# Surrogate-model predictions for real and hypothetical materials (not calculations)

* Ta3Au in contact with GaN(000-1): ML-r²SCAN with HSE06 band edges (remark: this method failed a lab check) Schottky barrier height for electrons 0.97 eV
* Ta2B on AlGaSb2(001): ML-r²SCAN with HSE06 band edges (remark: this method failed a lab check) Schottky barrier height for electrons 0.51 eV
* Ni4B3 in contact with InP(110): ML-r²SCAN with HSE06 band edges (remark: this method failed a lab check) Schottky barrier height for electrons 0.24 eV
* TiRu on AlGaAs2(110): ML-r²SCAN with HSE06 band edges (remark: this method failed a lab check) Schottky barrier height for electrons 0.75 eV
* ZrRu in contact with In2AsP(001): ML-r²SCAN with HSE06 band edges (remark: this method failed a lab check) Schottky barrier height for electrons -0.13 eV
* ZrNi in contact with O-terminated diamond(110): ML-r²SCAN with HSE06 band edges (remark: this method failed a lab check) Schottky barrier height for electrons 3.41 eV
* Zr3Au in contact with AlP(001): ML-r²SCAN with HSE06 band edges (remark: this method failed a lab check) Schottky barrier height for electrons 0.38 eV
* CuSe2 in contact with GaN(0001): ML-r²SCAN with HSE06 band edges (remark: this method failed a lab check) Schottky barrier height for electrons 0.48 eV
* Ni2Si in contact with H-terminated diamond(100): ML-r²SCAN with HSE06 band edges (remark: this method failed a lab check) Schottky barrier height for electrons 4.91 eV
* MoRh3 in contact with InGaAs2(001): ML-r²SCAN with HSE06 band edges (remark: this method failed a lab check) Schottky barrier height for electrons 0.03 eV
* Ni2In on 6H-SiC(0001): ML-r²SCAN with HSE06 band edges (remark: this method failed a lab check) Schottky barrier height for electrons 1.11 eV
* SnP3 in contact with β-Ga2O3(001): ML-r²SCAN with HSE06 band edges (remark: this method failed a lab check) Schottky barrier height for electrons 0.62 eV
* IrTe2 on InAlAs2(001): ML-r²SCAN with HSE06 band edges (remark: this method failed a lab check) Schottky barrier height for electrons 0.73 eV
* Zr2Si in contact with ZnS(110): ML-r²SCAN with HSE06 band edges (remark: this method failed a lab check) Schottky barrier height for electrons 1.03 eV
* V2AlC on GaN(10-10): ML-r²SCAN with HSE06 band edges (remark: this method failed a lab check) Schottky barrier height for electrons 0.73 eV
* YAs in contact with AlGaN2(0001): ML-r²SCAN with HSE06 band edges (remark: this method failed a lab check) Schottky barrier height for electrons 1.37 eV
* Ti3Rh5 in contact with ZnS(110): ML-r²SCAN with HSE06 band edges (remark: this method failed a lab check) Schottky barrier height for electrons 1.25 eV
* WN on Ga2AsSb(001): ML-r²SCAN with HSE06 band edges (remark: this method failed a lab check) Schottky barrier height for electrons -0.01 eV
* IrGa in contact with Si(100): ML-r²SCAN with HSE06 band edges (remark: this method failed a lab check) Schottky barrier height for electrons 0.64 eV
* NbPd3 in contact with Si(100), with interfacial Se: ML-r²SCAN with HSE06 band edges (remark: this method failed a lab check) Schottky barrier height for electrons 0.44 eV
* NiB on GaAs(110): ML-r²SCAN with HSE06 band edges (remark: this method failed a lab check) Schottky barrier height for electrons 0.58 eV
* LaRh3 in contact with GaN(000-1): ML-r²SCAN with HSE06 band edges (remark: this method failed a lab check) Schottky barrier height for electrons 1.53 eV
* CaAg on InAs(001): ML-r²SCAN with HSE06 band edges (remark: this method failed a lab check) Schottky barrier height for electrons -0.77 eV
* Pd in contact with Ge(100): ML-r²SCAN with HSE06 band edges (remark: this method failed a lab check) Schottky barrier height for electrons 0.63 eV
* Hf5Ga3 on InP(110): ML-r²SCAN with HSE06 band edges (remark: this method failed a lab check) Schottky barrier height for electrons 0.28 eV
* VNi2Ga in contact with GaN(0001): ML-r²SCAN with HSE06 band edges (remark: this method failed a lab check) Schottky barrier height for electrons 0.81 eV
* MgCu2 in contact with AlN(000-1): ML-r²SCAN with HSE06 band edges (remark: this method failed a lab check) Schottky barrier height for electrons 2.35 eV
* NbAl3 in contact with AlGaAs2(110): ML-r²SCAN with HSE06 band edges (remark: this method failed a lab check) Schottky barrier height for electrons 0.72 eV
* TaC in contact with 3C-SiC(100): ML-r²SCAN with HSE06 band edges (remark: this method failed a lab check) Schottky barrier height for electrons 0.32 eV
* TiC on GaN(000-1): ML-r²SCAN with HSE06 band edges (remark: this method failed a lab check) Schottky barrier height for electrons 0.13 eV
* TiNi in contact with β-Ga2O3(100): ML-r²SCAN with HSE06 band edges (remark: this method failed a lab check) Schottky barrier height for electrons 0.07 eV
* Co2B in contact with AlGaN2(0001): ML-r²SCAN with HSE06 band edges (remark: this method failed a lab check) Schottky barrier height for electrons 1.99 eV